* monolayer MoSSe (S side down) on RuAl(110): ML-r2SCAN+rVV10 unrelaxed work of separation 1.6 J/m²